Rough figures, taken from calculations and perturbed at random

Task: estimate the approximate r2SCAN meta-GGA result for Liᵢ diffusion in Al₂O₃ (C2/m, No. 12) (θ-phase, 1+ charge state).
Answer: migration barrier (along [0 1 0]) 0.32 eV

Task: estimate the approximate r2SCAN meta-GGA result for Hfᵢ diffusion in GeO₂ (P3₁21, No. 152) (α-quartz, 4+ charge state).
Answer: migration barrier (along [0 0 1]) 1.22 eV

Q: What does approximate r2SCAN meta-GGA give for Nᵢ diffusion in W (Im3̄m, No. 229) (bcc)?
A: The migration barrier (in all three dimensions) is 1 eV.

Q: What does approximate r2SCAN meta-GGA give for Wᵢ diffusion in BeO (P6₃mc, No. 186) (wurtzite, 2+ charge state, unpaired electrons: 2)?
A: The migration barrier (within the (0 0 1) plane) is 1.3 eV.

Task: estimate the approximate r2SCAN meta-GGA result for Cᵢ diffusion in HfO₂ (P2₁/c, No. 14) (monoclinic, 4+ charge state).
Answer: migration barrier (along [0 0 1]) 0.63 eV

Q: What does approximate r2SCAN meta-GGA give for Mnᵢ diffusion in SiC (P6₃mc, No. 186) (4H, 1+ charge state) (remark: The lowest form's or the saddle's largest moves, in the smaller cell and then in HSE06, add up to over 0.8 Å, so HSE06's value is less sure; At the highest saddle the closed shell isn't the lowest electronic state; If the spin changes on the way, to 2 unpaired electrons, the barrier in r2SCAN in the smaller cell could be as low as 3.01 eV; If the spin changes on the way, to 4 unpaired electrons, the barrier in r2SCAN could be as low as 2.41 eV; If the spin changes on the way, to 4 unpaired electrons, the barrier in HSE06 could be as low as 2.28 eV)?
A: The migration barrier (within the (0 0 1) plane) is 3.15 eV.

Task: estimate the approximate HSE06 hybrid DFT result for Y migration by the vacancy mechanism in GaSb (F-43m) (zinc-blende, on Ga's site, paired with a vacancy of Ga, charge -3) (remark: The lowest form's or the saddle's largest moves, in the smaller cell and then in HSE06, add up to over 0.8 Å, so HSE06's value is less sure).
Answer: migration barrier (in all three dimensions) 2.13 eV

Q: What does approximate HSE06 hybrid DFT give for Pdᵢ diffusion in Sc₂O₃ (Ia3̄, No. 206) (bixbyite, neutral charge state)?
A: The migration barrier (in all three dimensions) is 1.01 eV.

Q: What does approximate HSE06 hybrid DFT give for Clᵢ diffusion in CdTe (F4̄3m, No. 216) (zinc-blende, 1- charge state)?
A: The migration barrier (in all three dimensions) is 0.99 eV.

Task: estimate the approximate r2SCAN meta-GGA result for Arᵢ diffusion in SrTiO₃ (I4/mcm, No. 140) (tetragonal, neutral charge state).
Answer: migration barrier (within the (1 -1 0) plane) 0.74 eV

Q: What does approximate r2SCAN meta-GGA give for Geᵢ diffusion in YF₃ (Pnma, No. 62) (orthorhombic, neutral charge state)?
A: The migration barrier (along [0 1 0]) is 1.01 eV.

Q: What does approximate r2SCAN meta-GGA give for vacancy-mediated Cr diffusion on the Ta sublattice in TaN (P6̄m2, No. 187) (WC-type)?
A: The migration barrier (within the (0 0 1) plane) is 2.96 eV.

Q: What does approximate HSE06 hybrid DFT give for S migration by the interstitial mechanism in Y3Al5O12 (Ia-3d) (garnet, charge +2)?
A: The migration barrier (in all three dimensions) is 0.91 eV.

Task: estimate the approximate HSE06 hybrid DFT result for Ruᵢ diffusion in TiO₂ (I4₁/amd, No. 141) (anatase, 2+ charge state).
Answer: migration barrier (in all three dimensions) 1.59 eV

Q: What does approximate HSE06 hybrid DFT give for Hfᵢ diffusion in BAs (F4̄3m, No. 216) (zinc-blende, neutral charge state)?
A: The migration barrier (in all three dimensions) is 2.26 eV.

Q: What does approximate r2SCAN meta-GGA give for Cᵢ diffusion in Si₃N₄ (P6₃/m, No. 176) (β-phase, 2- charge state)?
A: The migration barrier (along [0 0 1]) is 2.03 eV.